amorphous 55.9SiO₂–36.6HfO₂–7.5Ta₂O₅ (mol%) by ML-r²SCAN+rVV10 (remark: a learned potential made the glass) → mass density (ρ) 5.1 g/cm³
amorphous 60La₂O₃–40ZnO (mol%) by ML-r²SCAN+rVV10 (remark: a learned potential made the glass) → mass density (ρ) 6.2 g/cm³
amorphous W₇₂Hf₂₈ by ML-r2SCAN meta-GGA (remark: a learned potential made the glass) → mass density (ρ) 16.4 g/cm³
amorphous 83.7SiO₂–13.4Al₂O₃–2.9Na₂O (mol%) by ML-r²SCAN+rVV10 (remark: a learned potential made the glass) → mass density (ρ) 2.3 g/cm³
amorphous 64SnO₂–16.3Al₂O₃–19.8ZrO₂ (mol%) by ML-r²SCAN+rVV10 (remark: a learned potential made the glass) → mass density (ρ) 5.7 g/cm³
amorphous P₁₈Ca₃₃Se₄₉ by ML-r²SCAN+rVV10 (remark: a learned potential made the glass) → mass density (ρ) 3.7 g/cm³
amorphous Al27Zr25Si24Ti24 oxide by ML-r²SCAN+rVV10 (remark: a learned potential made the glass) → mass density (ρ) 3.7 g/cm³
amorphous Co66Y28Si6 by ML-r2SCAN meta-GGA (remark: a learned potential made the glass) → mass density (ρ) 6.6 g/cm³
amorphous 87TiO₂–13Bi₂O₃ (mol%) by ML-r²SCAN+rVV10 (remark: a learned potential made the glass) → mass density (ρ) 5.3 g/cm³
amorphous Si43Mo36Al21 oxynitride with 12% N by ML-r²SCAN+rVV10 (remark: a learned potential made the glass) → mass density (ρ) 3.5 g/cm³
amorphous Si₀.₉B₀.₁O₀.₈₇₆N₀.₇₁₆ by ML-r²SCAN+rVV10 (remark: a learned potential made the glass) → mass density (ρ) 2.6 g/cm³
amorphous Co₆₃B₂₃Fe₁₄ by ML-r2SCAN meta-GGA (remark: a learned potential made the glass) → mass density (ρ) 8.1 g/cm³
amorphous Co₄₄Fe₂₆Hf₂₁Si₉ by ML-r2SCAN meta-GGA (remark: a learned potential made the glass) → mass density (ρ) 10.1 g/cm³
amorphous P₀.₅₆B₀.₄₄O₁.₃₉₈N₀.₄₄₁ by ML-r²SCAN+rVV10 (remark: a learned potential made the glass) → mass density (ρ) 2.4 g/cm³
amorphous As₄₈Te₄₀Se₁₂ by ML-r²SCAN+rVV10 (remark: a learned potential made the glass) → mass density (ρ) 5.2 g/cm³
amorphous Sb₄₄Ge₁₁S₄₅ by ML-r²SCAN+rVV10 (remark: a learned potential made the glass) → mass density (ρ) 4.4 g/cm³
amorphous Ge₃₄Sb₂₂In₂₀Se₂₄ by ML-r²SCAN+rVV10 (remark: a learned potential made the glass) → mass density (ρ) 5.7 g/cm³
amorphous Ni₉₀Hf₇Si₃ by ML-r2SCAN meta-GGA (remark: a learned potential made the glass) → mass density (ρ) 9.7 g/cm³
amorphous 36.5SnO₂–37.7ZnO–13.2Al₂O₃–12.6In₂O₃ (mol%) by ML-r²SCAN+rVV10 (remark: a learned potential made the glass) → mass density (ρ) 5.8 g/cm³
amorphous S₅₈Zn₂₈Se₁₄ by ML-r²SCAN+rVV10 (remark: a learned potential made the glass) → mass density (ρ) 3.2 g/cm³
amorphous 34.2Al₂O₃–34.9HfO₂–21.5ZrO₂–9.4TiO₂ (mol%) by ML-r²SCAN+rVV10 (remark: a learned potential made the glass) → mass density (ρ) 5.6 g/cm³
amorphous Ti₆₇Hf₃₃ by ML-r2SCAN meta-GGA (remark: a learned potential made the glass) → mass density (ρ) 8.1 g/cm³
amorphous Al84Sr16 oxynitride with 55% N by ML-r²SCAN+rVV10 (remark: a learned potential made the glass) → mass density (ρ) 3.4 g/cm³
amorphous Y50Mg50 oxide by ML-r²SCAN+rVV10 (remark: a learned potential made the glass) → mass density (ρ) 4.3 g/cm³